Estimates, from a fitted model

ML-estimated forbidden gap [electronvolts]:
LiP$_{4}$IO$_{6}$: 4.51
Ag1.8Na0.2YO3: 1.92
As$_{0.95}$Ru$_{0.05}$Pb$_{2}$Cl$_{2}$O$_{3}$: 3.17
SmCsSiSe$_{4}$: 2.66
In$_{4}$BaSe$_{7}$: 2.08
Cs$_{3}$BH$_{6}$CO$_{4}$: 4.56
RbAlTe2O6: 4.21
Li$_{2}$Cu$_{0.96}$Co$_{0.04}$O$_{2}$: 2.12